Machine-learning estimates (not calculations).

We ran ML-r2SCAN+rVV10 on the (001) surface of ZnCd3In4As4S4 in P-4m2 and found that its IP is 5.35 eV. When a dilute Cu solute in Pt in Fm-3m is calculated with ML-r2SCAN, the enthalpy of solution from the pure element is -0.45 eV. We ran ML-r2SCAN+rVV10 on a (100) slab of monoclinic Mg$_{20}$C$_{18}$N$_{36}$Cl$_3$F in P2$_1$/m and found that its surface energy per unit area is 0.46 J/m2. We ran ML-r2SCAN on orthorhombic In$_3$Rh$_2$Ba in Cmcm and found that its K$_0$ is 79 GPa. We ran ML-HSE06 on KNaLaSi2N3O14 in P21 and found that its predicted E$_g$ is 5.30 eV. We ran ML-HSE06 + spin-orbit coupling on GaSb/In0.375Ga0.625As0.8125Sb0.1875 on GaP0.0625Sb0.9375(001) (remark: this method failed a lab check) and found that its valence-band edge of GaSb above that of In$_{0.375}$Ga$_{0.625}$As$_{0.8125}$Sb$_{0.1875}$ is 0.30 eV. When monoclinic Nb$_2$Y$_5$ in C2/c is calculated with ML-r2SCAN, the predicted E$_g$ is 0.00 eV. We ran ML-r2SCAN+rVV10 on a Re(10$\bar{1}$0) contact to 1L PtS$_2$ and found that its work per unit area to rigidly separate the interface is 4.49 J/m2. When tetragonal CuPd$_2$Nb$_3$ in P4/mmm is calculated with ML-r2SCAN, the K$_0$ is 193 GPa. We ran ML-HSE06 + spin-orbit coupling on a GaAs/AlPSb (Sb fraction 0.1875) heterostructure, pseudomorphic on GaAs(110) (remark: this method failed a lab check) and found that its valence-band edge of GaAs above that of AlP$_{0.8125}$Sb$_{0.1875}$ is 0.46 eV. We ran ML-r2SCAN on Gd deposited on O-terminated diamond(001) and found that its interface energy is -6.80 J/m2. When the LiPd(10$\bar{1}$0)/PrNbO$_4$(22$\bar{1}$) contact is calculated with ML-r2SCAN+rVV10 with HSE06 band edges (remark: this method failed a lab check; 4f levels left out), the Schottky barrier to the conduction band is 1.28 eV.